Provenance: each value below was estimated by a machine-learned model emulating the named method, and none was calculated or measured. Some random noise has been added.

Result for Ge on a host lattice site in the interfacial region of Hf3Ge2 (U3Si2 type)/Si(001) (remark: an idealized interface), ML-r2SCAN level, interfacial segregation energy (energy at the preferred interface site, taking the semiconductor interior as zero): 0.48 eV.
For H at a site normally held by P and one C atom in an interstitial position side by side in GaP, we find the ML-HSE06 defect binding energy (pair and separate parts all uncharged, positive means bound) to be 3.51 eV.
For the association energy (energy released on pairing, with all species neutral) for Pd at a site normally held by Zr in the first coordination shell of one Pt atom in an interstitial position in monoclinic ZrO2, the ML-HSE06 value is 4.6 eV.
For the nearest-neighbour pair of Na at an interstitial site and the S_C substitutional defect in 3C-SiC, the binding energy (cost of moving the two defects far apart, all species neutral) expected from ML-HSE06 is 0.60 eV.
At the ML-r2SCAN level, the interface segregation energy (referenced to the dopant inside the semiconductor, negative if the best interface site attracts it) for an interstitial F atom where Au2Ga (relaxed from COD 1510410) meets Si(110) (remark: an idealized interface) is about -1.46 eV.
The value we adopt for the ML-r2SCAN segregation energy per atom (most stable interface position minus a position inside the semiconductor) of substitutional Be at the junction of ErSi and Ge(001) (remark: an idealized interface) is about -0.98 eV.
For the P-on-Si substitution at the interface of Si(110) with an overlayer of Pt7Cu (relaxed from COD 9017665) (remark: an idealized interface), we find the ML-r2SCAN interface segregation energy (referenced to the dopant inside the semiconductor, negative if the best interface site attracts it) to be about -0.8 eV.
With exchange and correlation described by ML-r2SCAN, the bulk-to-interface segregation energy for an interface between Pt2Sn3 and Si(001) containing N at an interstitial site (remark: an idealized interface) is -2.26 eV.
Our ML-HSE06 estimate of the defect binding energy (pair and separate parts all uncharged, positive means bound) for the C interstitial adjacent to an extra Cr atom between lattice sites in anatase TiO2 is about 3.32 eV.
